Machine-learning estimates, not calculations

We ran ML-estimated HSE06 on As on Hf's site next to In on Hf's site in monoclinic HfO2 (remark: shallow levels aren't counted) and found that its transition level above valence band (+1/0) is 0.5 eV.